Estimated by a model fitted to DFT

monoclinic ZrO2, C on the Zr sublattice next to a vacant O site
functional: ML-predicted HSE06
remark: shallow levels aren't counted
-2/-3 level relative to the VBM: 4.76 eV

4H-SiC (P63mc), substitutional lithium on the silicon sublattice beside germanium substituting for silicon
functional: ML-estimated HSE06
association energy for Ge_Si(0) + Li_Si(+1) → Ge_Si–Li_Si(+1): -0.05 eV

anatase TiO2, interstitial H next to Li on the Ti sublattice
functional: ML-HSE06
energy released by the reaction Li_Ti(-3) + H_i(+1) → Li_Ti–H_i(-2): 0.62 eV

CoSi2, vacancy-assisted Zn on Si sites (with V_Si), fluorite-type
functional: ML-r2SCAN
activation energy for migration: 1.81 eV

wurtzite AlN (P63mc), complex of As at a N site and substitutional C on the N sublattice
functional: ML-HSE06
remark: shallow levels aren't counted
ε(+3/+2) above the valence band maximum: 0.58 eV

Cu2O (Pn-3m), nearest-neighbour pair of the H interstitial and the F-on-O substitution
functional: surrogate HSE06
remark: shallow levels aren't counted
0/-1 level, VBM-referenced: 1.62 eV

HfSiO4 (I41/amd), complex of Al on the Si site and an In_Si substitution
functional: estimated HSE06
remark: shallow levels aren't counted
thermodynamic charge transition level (0/-1) from the valence band: 0.94 eV

β-Ga2O3, As-on-Ga substitution and the Ti-on-Ga substitution on neighbouring sites
functional: ML-estimated HSE06
binding energy (positive if they attract) (As_Ga(0) + Ti_Ga(+1) → As_Ga–Ti_Ga(+1)): 0.17 eV

hexagonal GaN, Mn on the Ga site next to interstitial K
functional: ML-estimated HSE06
remark: shallow levels aren't counted
+2/+1 level, VBM-referenced: 0.41 eV

α-quartz silicon(IV) oxide, interstitial vanadium diffusion, singly positive
functional: ML-predicted HSE06
migration barrier: 0.69 eV

diamond (C), Sb occupying one C site immediately neighbouring one P atom in place of a host C atom
functional: estimated HSE06
remark: shallow levels aren't counted
transition level below conduction band (0/-1): 0.4 eV

monoclinic HfO2, vacancy of O next to interstitial Cu
functional: ML-predicted HSE06
binding energy of the +4 complex: -0.62 eV

diamond cubic Si (Fd-3m), interstitial Na next to interstitial Si
functional: ML-HSE06
remark: shallow levels aren't counted
ε(+3/+1) referenced to the valence band edge: 0.16 eV

bixbyite In2O3 (Ia-3), In at an interstitial site directly beside the Mn_i defect
functional: ML-predicted HSE06
neutral complex dissociation energy: 0.67 eV

hexagonal La2O3 (P-3m1), Sn on La's site next to interstitial Be
functional: estimated HSE06
binding energy (positive if they attract) (Sn_La(-1) + Be_i(+2) → Sn_La–Be_i(+1)): 0.91 eV

zinc-blende SiGe, single Pt atom replacing Si next to a single O atom replacing Si, an ordered alloy
functional: ML-HSE06
pair binding energy at total charge +1: 0.67 eV

molybdenite (MoS2) (P63/mmc), La on Mo's site next to O on S's site
functional: surrogate HSE06
remark: shallow levels aren't counted
transition level for 0/-1 relative to the VBM: 0.31 eV

Sc2O3 (Ia-3), Mn_int carrying total charge +3, bixbyite
functional: ML-predicted r2SCAN
migration energy: 1.17 eV

bulk hexagonal BN, N-on-B substitution directly beside Se occupying one N site
functional: ML-HSE06
remark: shallow levels aren't counted
transition level above valence band (+1/0): 2.96 eV

zinc-blende ZnTe, Br at a Te site next to a Ti_Zn substitution
functional: estimated HSE06
binding energy (positive if they attract) (between neutral defects): 0.84 eV

zinc-blende ZnSe, nearest-neighbor pair of a Mn_i interstitial and substitutional magnesium on the zinc sublattice
functional: ML-HSE06
remark: shallow levels aren't counted
thermodynamic charge transition level (+1/0) from the valence band: 1.91 eV

cubic BAs (F-43m), complex of Ti at a B site and an extra, interstitial Co atom
functional: surrogate HSE06
remark: shallow levels aren't counted
transition level below conduction band (+2/+1): 1.4 eV

α-Al2O3, first-neighbour pair formed by the Li_Al substitutional defect and Ca at a site normally held by Al
functional: surrogate HSE06
remark: shallow levels aren't counted
transition level for +1/0 relative to the VBM: 0.72 eV

rhombohedral YOF, interstitially diffusing Pt [+2]
functional: ML-r2SCAN
migration barrier: 1.63 eV